All results below come from a machine-learned surrogate that estimates what the named method would give; none is a calculation or measurement. Some random noise has been added.

Applied to scheelite-type LiYF4(112) coated with Ir(001), with 10.7 S atoms per square nanometre at the boundary (remark: this method failed a lab check: a work of adhesion's change between two substrates), surrogate r2SCAN+rVV10 gives the relaxed work of separation (cost per unit area of detaching the film, with the impurity on the more favourable face) as 0.43 J m-2.
Entry for TiAl(101) bonded to fluorite-type NiSi2(111) with 1.1e15 C atoms per square centimetre in between (remark: not checked against measurements): surrogate r2SCAN meta-GGA relaxed film-substrate work of separation = about 2.03 J m-2.
In this work, the relaxed film-substrate work of separation for Cu(111) on B-ended CuAl2-type Mo2B(001) with 1.1e15 S atoms per square centimetre trapped beneath the film (remark: this method has passed no lab check, and failed one on pairs that react) at the surrogate r2SCAN+rVV10 level is 1.30 J m-2.
The interfacial work of separation (both surfaces relaxed, impurity retained by the one that binds it more strongly) that surrogate r2SCAN+rVV10 assigns to the TiN(001)/FeSi-type CoSi(110) stack with Zr impurities at 6.5e14 cm⁻² between the layers (remark: this method has passed no lab check, and failed one on pairs that react) is about 2.3 J m-2.
The entry for RuAl(110) in contact with rhombohedral oxyfluoride-type YOF(0001) across an interface containing O at an areal density of 5.0 nm^-2 (remark: not checked against measurements) records the surrogate r2SCAN meta-GGA work of adhesion (energy per area to part the interface into relaxed surfaces, leaving the impurity where the energy is lower) as 0.60 J m-2.
According to surrogate r2SCAN meta-GGA, the relaxed work of separation (impurity left on the energetically preferred surface) for a layer of Co(0001) on a substrate of rock salt-type TiC(110) with a sheet density of 1.3e15 H atoms per cm² sandwiched between them (remark: not checked against measurements) equals about 3.4 J m-2.
Property: work of separation after relaxation; system: the Ag(111)/TaN-ended ε-Fe2N-type Ta2N(11-21) interface with S at a dose of 1.2e15 cm^-2 (remark: not checked against measurements); surrogate r2SCAN meta-GGA value: 0.37 J m-2.
Property: separation energy per unit area (after relaxation, impurity kept on the side that minimizes the energy); system: the Pb(111)/V-ended 211 MAX-type V2AlC(0001) boundary decorated with 4.3 atoms of F per square nanometre (remark: this method has passed no lab check, and failed one on pairs that react); surrogate r2SCAN+rVV10 value: 1.5 J m-2.
Estimated impurity-modified work of separation for Ir(111) on Fe2P-type Pd2Si(0001) with 3/4 ML of N trapped beneath the film (remark: this method has passed no lab check, and failed one on pairs that react) (surrogate r2SCAN+rVV10): about 1.4 J m-2.
Within the surrogate r2SCAN+rVV10 approximation, the work of separation (relaxed, with the impurity staying on whichever surface gives the lower energy) for W(110)/rock salt-type ZrC(110) with a sheet density of 6.4e14 O atoms per cm² between film and substrate (remark: this method has passed no lab check, and failed one on pairs that react) takes the value 3.01 J m-2.
The interfacial work of separation for Pd(111) deposited over Ti at 0.91 monolayer coverage on olivine-type BeAl2O4(100) (remark: this method failed a lab check: a work of adhesion's change between two substrates), according to surrogate r2SCAN+rVV10, is about 3.0 J m-2.
Checked the surrogate r2SCAN meta-GGA work of separation after relaxation for the interface between NiAl(110) and Sc-ended aluminium diboride-type ScB2(11-21) containing 3/4 ML of S (remark: not checked against measurements) and got 2.0 J m-2.
Using surrogate r2SCAN meta-GGA, we find that the work of separation (relaxed separated slabs minus the joined interface, per unit area, with the impurity on its preferred side) for the Co(0001)/fluorite-type CaF2(111) stack with 3.9 atoms of F per square nanometre between the layers (remark: not checked against measurements) is 0.4 J m-2.
Checked the surrogate r2SCAN meta-GGA relaxed work of separation (impurity left on the energetically preferred surface) for a film of CuPd(110) on monoclinic tungsten trioxide-type WO3(010) with 1.4e15 atoms/cm² of Mn at the interface (remark: not checked against measurements) and got 1.7 J m-2.
For the Pt(001)/rutile-type IrO2(110) stack with a sheet density of 8.0e14 Cl atoms per cm² between the layers (remark: not checked against measurements), the surrogate r2SCAN meta-GGA work of adhesion (energy per area to part the interface into relaxed surfaces, leaving the impurity where the energy is lower) is 0.6 J m-2.
